Estimated by a model fitted to DFT

formula & case & method & remark & charge-state transition level (4+/2+) referenced to the VBM [eV] \\
\hline
m-hafnium(IV) oxide & I substitutional on O next to an As substitutional on O & estimated HSE & shallow levels aren't counted & 1.9 \\